Estimates for ideal, clean interfaces

surrogate r²SCAN+rVV10 run on Co (0001)/N-terminated Ta2N (0001) interface (remark: this method has passed no lab check, and failed one on pairs that react) finished: work of separation = 2.94 J/m²
surrogate r²SCAN+rVV10 run on La (001)/α-silicon nitride-structured Si3N4 (10−10) interface (remark: this method failed its lab check) finished: work of separation = 3.52 J/m²
surrogate r²SCAN+rVV10 run on tetragonal MoSi2 (001) on top of tetragonal K2MgH4 (001) (remark: this method failed a lab check: work of separation) finished: work of separation = 0.63 J/m²
surrogate r²SCAN+rVV10 run on Ni (001)/V-terminated V3Si (111) interface (remark: this method has passed no lab check, and failed one on pairs that react) finished: work of separation = 4.77 J/m²
surrogate r²SCAN+rVV10 run on R-3c LaCuO3(11-20) on Im-3m W(110) finished: work of separation = 4.83 J/m²
surrogate r²SCAN+rVV10 run on monoclinic Pt5Se4 (001) on top of cubic AgSbF6 (110) (remark: this method failed a lab check: work of separation) finished: work of separation = 0.35 J/m²
surrogate r²SCAN+rVV10 run on hexagonal Tm (0001) on top of zircon-type TbVO4 (100) (remark: this method failed a lab check: work of separation) finished: work of separation = 2.87 J/m²
surrogate r²SCAN+rVV10 run on orthorhombic ZrSi (111) on top of tetragonal Fe2B (101) finished: work of separation = 3.3 J/m²
surrogate r²SCAN+rVV10 run on cubic ScAl3 (100) on top of cubic NbN (100) finished: work of separation = 1.97 J/m²
surrogate r²SCAN+rVV10 run on rutile RuO2 (110) on top of tetragonal InGaSb2 (112) [zincblende (110)] (remark: this method failed a lab check: work of separation) finished: work of separation = 1.41 J/m²
surrogate r²SCAN+rVV10 run on cubic NiAl (110) on top of cubic Li2Se (111) (remark: this method failed a lab check: work of separation) finished: work of separation = 0.46 J/m²
surrogate r²SCAN+rVV10 run on tetragonal Ba2Nb5O9 (001) on top of tetragonal K2UO4 (001) (remark: this method failed a lab check: work of separation) finished: work of separation = 1.99 J/m²
surrogate r²SCAN+rVV10 run on TiSi2 (021) (Cmcm) on top of cubic CoSi (110) finished: work of separation = 2.72 J/m²
surrogate r²SCAN+rVV10 run on fcc Cu (100) on top of β-NaN3 (01-12) (remark: this method failed a lab check: work of separation) finished: work of separation = 0.59 J/m²
surrogate r²SCAN+rVV10 run on orthorhombic SrSi6N8 (010) on top of cubic Na2Se (111) finished: work of separation = 0.44 J/m²
surrogate r²SCAN+rVV10 run on Fm-3m BaO(100) on Pm-3m KMgH3(110) finished: work of separation = 0.36 J/m²
surrogate r²SCAN+rVV10 run on CrB-type TaB (010) on top of rhombohedral KErTe2 (0001) (remark: this method failed a lab check: work of separation) finished: work of separation = 0.54 J/m²
surrogate r²SCAN+rVV10 run on I4/mcm RbN3(100) on R-3m KNdS2(0001) finished: work of separation = 0.29 J/m²
surrogate r²SCAN+rVV10 run on tetragonal Hf3Ge (110) on top of tetragonal ZnGa2S4 (100) (remark: this method failed a lab check: work of separation) finished: work of separation = 2.63 J/m²
surrogate r²SCAN+rVV10 run on cubic TiW (110) [bcc (110)] on top of monoclinic Pt5Se4 (001) finished: work of separation = 3.66 J/m²
surrogate r²SCAN+rVV10 run on F-43m GaSb(111)B on P63/mmc WSe2(0001) finished: work of separation = 0.28 J/m²
surrogate r²SCAN+rVV10 run on Pm-3m VIr3(100) on Pm-3m ZrRu(111) finished: work of separation = 5.37 J/m²
surrogate r²SCAN+rVV10 run on orthorhombic YGe (001) on top of hexagonal GaS (0001) (remark: this method failed a lab check: work of separation) finished: work of separation = 0.61 J/m²
surrogate r²SCAN+rVV10 run on orthorhombic SrSn (010) on top of tetragonal Mo5Si3 (110) finished: work of separation = 1.35 J/m²
surrogate r²SCAN+rVV10 run on tetragonal SrGa4 (112) on top of orthorhombic NiSi (111) finished: work of separation = 2.23 J/m²
surrogate r²SCAN+rVV10 run on Ce(001) on YF3(001) (β-YF3 structure) (remark: this method failed a lab check: a work of adhesion's change between two substrates) finished: work of separation = 1.28 J/m²
surrogate r²SCAN+rVV10 run on hexagonal K3As (0001) on top of cubic BaZrO3 (100) finished: work of separation = 0.86 J/m²
surrogate r²SCAN+rVV10 run on L12 HfIr3 (111) on top of hexagonal Sc2O2S (0001) (remark: this method failed a lab check: work of separation) finished: work of separation = 1.38 J/m²
surrogate r²SCAN+rVV10 run on cubic Ge (110) on top of perovskite YScO3 (100) finished: work of separation = 1.27 J/m²
surrogate r²SCAN+rVV10 run on P63/mmc Mg(10-11) on Fd-3m Ti2C(100) finished: work of separation = 2.37 J/m²
surrogate r²SCAN+rVV10 run on hexagonal AuSn (0001) on top of face-centered cubic Ag (111) finished: work of separation = 1.95 J/m²
surrogate r²SCAN+rVV10 run on TiSi2 (010) (Fddd) on top of triclinic Fe3Al2Si3 (001) (remark: this method failed a lab check: work of separation) finished: work of separation = 3.28 J/m²